Estimates, from a fitted model

# ML-estimated Young's modulus E [GPa]
PdNbHo 103
Ti0.87W0.13C 486
Mo₅In₂ 238
Co₂Fe₁₀Nd 161
C₃H₄ 11.7
Ir₀.₁₁Ru₀.₈₉ 493
GaSc₃F 132
Cs₂HgS₂H₄O₂ 18.7